Machine-learning estimates, not calculations

α-Al2O3, phosphorus at an oxygen site next to interstitial hydrogen by surrogate HSE06 (remark: shallow levels aren't counted) → transition level for 0/-2 relative to the VBM 6.76 eV